Calculated results with some random noise added

monoclinic HfO₂, nearest-neighbor Sc(Hf)–Mg(Hf) pair
functional: approximate HSE
remark: the host may rearrange around Mg_Hf–Sc_Hf(+1)
donor level (+/0) above Ev: 0.08 eV